compound & space group & method & remark & result \\
\hline
RhAg$_{2}$Ga$_{3}$Al$_{2}$Mg$_{2}$ & Cm & ML-r²SCAN & - & plasma frequency 5.63 eV \\
ZrO$_{3}$H$_{2}$ & R$\bar{3}$ & ML-r²SCAN & - & high-frequency relative permittivity 3.52 \\
ML α-In$_{2}$Se$_{3}$ (tetrahedral In down)/Ti$_{2}$CCl$_{2}$ interface & - & ML-r²SCAN+rVV10 with HSE06 band edges & this method failed a lab check & n-type SBH 0.72 eV \\
monolayer GaTe on Tl(0001) & - & ML-r²SCAN+rVV10 with HSE06 band edges & this method failed a lab check & n-type SBH 0.34 eV \\